Rough figures, taken from calculations and perturbed at random.

The substitutional impurity energy on the gallium site in the bulk region of GaN, referenced to the principal interface site that approximate HSE assigns to beryllium substituted for aluminum or gallium at the interface between AlN and the GaN(0001) substrate (2.85×10¹⁴ per cm²) is 0.0 eV.
The approximate r²SCAN result for the migration energy barrier Em parallel to the (1 0 -1) plane of Ti-vacancy-assisted migration of Ti-site Sc in anatase TiO2 (charge state -5) (remark: The guest and the vacancy have formal charges of one sign, so they may repel, and be kept together only by the definition) is 2.8 eV.
[approximate HSE] The energy change on moving from the main interface site to an interstitial site in the bulk of germanium for Na as an interstitial at the interface of GaAs on Ge(110) (1.46×10¹⁴ per cm²) is about 0.15 eV.
Here the impurity energy difference (In0.5Ga0.5P bulk minus GaAs bulk) for beryllium substituted for gallium or indium at the interface between In0.5Ga0.5P and the GaAs(001) substrate (1.56×10¹⁴ per cm²) is given by approximate HSE as 0.3 eV.
In the case of Ge incorporated on the Al sublattice neighboring Y incorporated on the Al sublattice in α-Al2O3 (remark: Ge_Al–Y_Al(-3) may not be converged; some electrons of Ge_Al–Y_Al(-3) may be the host's own), the metastable (3-/2-) thermodynamic transition level above the valence band edge from approximate PBE0 is 8.03 eV.
